Estimates, from a fitted model

ML-estimated Poisson's ratio
ClC$_{2}$N$_{10}$H$_{3}$: 0.30
PC: 0.17
TiB$_{0.01}$C$_{0.86}$N$_{0.09}$: 0.17
CaGa9Ge2: 0.29
Ag$_{2}$S$_{0.88}$Se$_{0.12}$: 0.42
Sm$_{2}$Hf$_{2}$O$_{7}$: 0.27
Mo$_{2}$InO: 0.30
SrWSe$_{4}$: 0.31
YHf4BN4: 0.21
CaZr$_{4}$C$_{4}$O: 0.21
Cu$_{3}$SnO: 0.35
LiCd2HC3: 0.29
cubic FeCoMn (Fm-3m): 0.28
La$_{0.7}$Sc$_{2.3}$NbO$_{7}$: 0.28
CeCuHg$_{2}$Te$_{4}$: 0.31
NiWTi: 0.31